ML estimates

We ran ML-r²SCAN+rVV10 on LaAuS2(20-1) surface (C2/m, #12) and found that its ionization energy is 5.81 eV.